Calculated results with some random noise added

monoclinic ordered Hf0.5Zr0.5O2 in Pc, W(Hf)-H(i), an ordered alloy
functional: approximate hybrid DFT (HSE06)
trap level Et − Ev (2+/+): 3 eV